Approximate values: calculated results with some random noise added.

For Ga_Mg–B_Mg in MgO (magnesium oxide) (Fm-3m), the metastable (1+/0) level's depth below the conduction band minimum at the approximate hybrid DFT (HSE06) level of theory is 2.03 eV.
Turning to V_O–V_O in ordered Hf0.5Zr0.5O2 (Pc, an ordered alloy), the approximate PBE0 (4+/2+) level relative to the valence band maximum amounts to about 3.6 eV.
Approximate HSE06+SOC puts the VBO (In0.0625Ga0.9375As0.875Sb0.125 − Al0.125Ga0.875As) for the In0.0625Ga0.9375As0.875Sb0.125–Ga0.875Al0.125As heterointerface (substrate: GaAs(001)) at 0.39 eV.
With the approximate hybrid DFT (HSE06) functional, the segregation energy from bulk AlAs for substitutional Mg on the Al or Ga site at the AlAs/GaAs(001) heterointerface (1.56×10¹⁴ per cm²) works out to -0.13 eV.
As for the In–vacancy pair moving on the Sc sublattice in bixbyite scandium oxide (triply negative), the highest saddle-point energy for solute jumps with approximate hybrid DFT (HSE06) comes out at about 2.16 eV.
The highest saddle-point energy for solute jumps for the Ga–vacancy pair moving on the Cu sublattice in fcc copper, according to approximate DFT (r2SCAN), is 0.70 eV.
The approximate DFT (r2SCAN) prediction for the E(impurity at interface) − E(impurity in bulk Si) of Cu as an interstitial at the interface of GaP on Si(001) (1.69×10¹⁴ per cm²) is about 0.05 eV.
Going by approximate HSE06+SOC, the energy of segregation from the bulk for the phosphorus dopant replacing silicon at site 1 of atomic plane 5 (coordinated by 4 Si) at the interface between silicon and amorphous Ti0.50Si0.50, sample 11 should be -0.5 eV.
The table lists the approximate DFT (r2SCAN) change in band lineup (InAs minus GaSb) for bismuth substituted for antimony at the interface of InAs grown on GaSb(001) (1.33×10¹⁴ per cm²) as -0.02 eV.
With exchange and correlation described by approximate r²SCAN (VASP, relaxed), the energy of segregation from the bulk for the P-doped a-Ti0.50Si0.50/Si contact (sample 7, dopant on Si site 1 in the film, coordination 3 Ti + 2 Si) is -1.03 eV.
